Please note that all values here are machine-learned estimates of the indicated method's results, not actual calculations or measurements. Some random noise has been added.

Using ML-predicted r2SCAN, we find that the relaxed separation energy per unit area for the Ag(111)/C-ended tungsten carbide-type WC(0001) stack with 5.9e14 N atoms per square centimetre between the layers (remark: not checked against measurements) is 1.32 J/m2.
For the pair binding strength (energy by which the neutral pair lies below its separate neutral constituents) of Sb substituting for P and As occupying one P site on neighbouring sites in GaP, ML-predicted HSE06 yields about 0.32 eV.
The ML-predicted r2SCAN+rVV10 prediction for the work of separation (relaxed, with the impurity staying on whichever surface gives the lower energy) of Mo(110)/V-ended V3Si(001) (A15 structure) with O at a coverage of 1/4 ML between film and substrate (remark: this method has passed no lab check, and failed one on pairs that react) is about 3.0 J/m2.
Density functional theory with ML-predicted r2SCAN puts the work of separation (relaxed, with the impurity staying on whichever surface gives the lower energy) for the Al(111)/rutile-type MgF2(110) interface with O at an areal density of 3.8 nm^-2 (remark: not checked against measurements) at 0.52 J/m².
For the stepwise interstitial binding energy for Si containing the Zr interstitial attached to a vacant site bordered by two In in substitutional positions (remark: all defects neutral), the ML-predicted HSE06 value is about 2.1 eV.
According to ML-predicted r2SCAN+rVV10, the relaxed film-substrate work of separation for the Mo(110)/Mo-ended SrMoO3(001) (cubic perovskite structure) interface with a sheet density of 9.6e14 Zr atoms per cm² (remark: this method has passed no lab check, and failed one on pairs that react) equals 3.7 J/m2.
[ML-predicted r2SCAN+rVV10] The relaxed film-substrate work of separation for the interface between Ir(001) and ZrO2-ended BaZrO3(001) (cubic perovskite structure) containing an amount of O equivalent to 0.56 ML (remark: this method failed a lab check: a work of adhesion's change between two substrates) is 1.2 J/m2.
The ML-predicted HSE06 binding energy (energy released when two neutral defects form a neutral pair) for the Zn_i defect and the La_B substitutional defect side by side in bulk hexagonal BN is 3.57 eV.
With exchange and correlation described by ML-predicted r2SCAN, the segregation energy (dopant energy at the best interface site minus that inside the semiconductor) for the TiSi2 (C54)/Ge(001) interface with B on a host lattice site (remark: an idealized interface) is about -0.56 eV.
[ML-predicted HSE06] The binding energy for the nearest-neighbour pair of the Cd-on-Si substitution and Ta on the Ge sublattice in SiGe, ordered as zinc blende (the real alloy is random) (remark: all defects neutral) is about 0.7 eV.
Checked the ML-predicted HSE06 pair binding strength (energy by which the neutral pair lies below its separate neutral constituents) for the nearest-neighbour pair of one Ba atom in place of a host Si atom and In substituting for Si in SiGe (F-43m) and got 0.32 eV.
Going by ML-predicted r2SCAN, the impurity-modified work of separation for the Cu(111)/AlF3(01-12) (rhombohedral trifluoride structure) interface after the addition of 4.2e14 atoms/cm² of P (remark: not checked against measurements) should be about 0.53 J/m2.
In ML-predicted HSE06, the neutral-pair binding energy (positive when the pair is more stable than its separate neutral parts) associated with a complex of one Zn atom in place of a host Ti atom and an interstitial Cr atom at nearest-neighbour separation in anatase TiO2 is 4.21 eV.
